Formula & Space group & System & Theory & Remark & Valence band maximum below the vacuum level [eV] \\
\hline
TmFeO3 & Pnma & (100) surface, from the bulk band edges & ML-HSE06 hybrid DFT & 4f levels left out & 6.96 \\
RbNaO & Pnma & (001) surface, from the bulk band edges & ML-r2SCAN meta-GGA & - & 1.92 \\